Nd4N2Cl3 (space group P-3m1) | ML-r2SCAN+D4 | enthalpy of formation -2.1 eV/atom